Wherever a method is named below, the value is a machine-learned estimate of what it would give, not a calculation or measurement. Some random noise has been added.

Our ML-predicted r2SCAN estimate of the work of separation for In(101)/CoSi2(110) (fluorite structure) with Cl at a coverage of 0.50 ML between film and substrate (remark: not checked against measurements) is 0.8 J/m².
The ML-predicted r2SCAN value of the segregation energy for an interface between IrSn and Si(001) containing Ge substituting for Si (remark: an idealized interface) is about -0.2 eV.
Question: For a film of CuAu(101) on Ta2C(01-11) (anti-CdI2 structure) with 1.9e14 atoms/cm² of C at the interface (remark: not checked against measurements), what is the work of separation in ML-predicted r2SCAN? Answer: about 2.4 J/m2.
Note on interstitial C directly beside Sb on the Ge sublattice in SiGe: pairing energy (isolated neutral defects minus neutral pair, positive if bound) with ML-predicted HSE06 is 1.2 eV.
Going by ML-predicted r2SCAN+rVV10, the relaxed interfacial work of separation for a layer of Sb(0001) on a substrate of KCl(001) (rock salt structure) with 1 ML of N sandwiched between them (remark: this method failed a lab check: a work of adhesion's change between two substrates) should be 0.3 J/m².
For one Cr atom in an interstitial position at the PtGe2/Ge(111) interface (remark: an idealized interface), ML-predicted r2SCAN gives the dopant segregation energy (best interface site relative to the semiconductor interior, negative if the interface is preferred) as -2.1 eV.
The predicted attachment energy (one extra neutral interstitial joining a neutral cluster, positive if bound) for one Co atom in an interstitial position held at a single Sb3V defect in silicon, using ML-predicted HSE06, is 2.1 eV.
Within the ML-predicted r2SCAN approximation, the solute segregation energy (energy with the dopant at its preferred interface site less that with it in the semiconductor) for Te on a host lattice site at the junction of WSi2 and Ge(001) (remark: an idealized interface) takes the value -2.11 eV.
ML-predicted r2SCAN | Al(001) on C54-type TiSi2(111) with O at 13.4 atoms per nm² trapped beneath the film (remark: not checked against measurements) | relaxed separation work (lower of the values for leaving the impurity on the film or on the substrate) | about 0.13 J/m²
If ML-predicted HSE06 is used for one Sc atom in place of a host N atom next to one Nb atom in place of a host N atom in orthorhombic Si2N2O, the resulting pair binding energy (neutral charge states, negative if unbound) is 0.55 eV.
